Values estimated by a neural network.

Sn₅In₆Mg [No. 71] | ML-r²SCAN | E_form (SOC) 0.08 eV per atom
V₂Sn₃O₈ [No. 14] | ML-r²SCAN | E_form (SOC) -2.04 eV per atom
SrKSbO₄ [No. 82] | ML-r²SCAN | E_form (SOC) -2.09 eV per atom
CuGa₂Ba₇ [No. 182] | ML-r²SCAN | E_form (SOC) -0.15 eV per atom
OsK₂Rb₂O₄ [No. 185] | ML-r²SCAN | E_form (SOC) -1.45 eV per atom
Ni7PtS8 [R3m] | ML-r²SCAN | E_form (SOC) -0.44 eV per atom
SnNpMnBr₆ [No. 44] | ML-r²SCAN+rVV10 | E_form (SOC) -1.31 eV per atom
LuTa₂NiAs₉Pd₂ [No. 162] | ML-r²SCAN | E_form (SOC) -0.46 eV per atom
Pt₃Bi₂La₃ [No. 193] | ML-r²SCAN | E_form (SOC) -1.06 eV per atom
Zr₃O₃N₂ [No. 36] | ML-r²SCAN | E_form (SOC) -2.86 eV per atom
Pt₇MgSr₂ [No. 115] | ML-r²SCAN | E_form (SOC) -0.72 eV per atom
SrHg2F6 [P21/c] | ML-r²SCAN+U | E_form (SOC) -2.46 eV per atom
LiAlTeSe [Cc] | ML-r²SCAN+rVV10 | E_form (SOC) -1.02 eV per atom
MnN₂O₂ [No. 11] | ML-r²SCAN+rVV10 | E_form (SOC) -0.97 eV per atom
PaY₂K₃S₆ [No. 12] | ML-r²SCAN+rVV10 | E_form (SOC) -2.03 eV per atom
Nb₂KCS₂ [No. 164] | ML-r²SCAN | E_form (SOC) -1.08 eV per atom
RaAs₂P₄O₁₄ [No. 2] | ML-r²SCAN+U | E_form (SOC) -2.26 eV per atom
Ce4Ga4Fe3Ni [Imm2] | ML-r²SCAN | E_form (SOC) -0.37 eV per atom
Be₄Ti₃C₅ [No. 166] | ML-r²SCAN | E_form (SOC) -0.63 eV per atom
Ba9Zn2Ga12Cu [Cmcm] | ML-r²SCAN | E_form (SOC) -0.48 eV per atom
Ba3Al2TaO9 [P-3m1] | ML-r²SCAN | E_form (SOC) -3.16 eV per atom
Au₃ZnSr₂As₄ [No. 65] | ML-r²SCAN+rVV10 | E_form (SOC) -0.59 eV per atom
CaPd4GaRh2 [R-3m] | ML-r²SCAN | E_form (SOC) -0.36 eV per atom
SnInCa₂ [No. 59] | ML-r²SCAN | E_form (SOC) -0.63 eV per atom